ML estimates for possibly hypothetical materials (not simulated directly)

Formula & Symmetry & Functional & Shear modulus [GPa] \\
\hline
CuBiSe & P213 & ML-r2SCAN+rVV10 & 19 \\